* Al(H) alloy at 650 K: ML-DFT (r2SCAN) free energy of grain boundary segregation -0.19 eV
* Ca in Cu at 700 K: ML-DFT (r2SCAN) free energy of grain boundary segregation -1.35 eV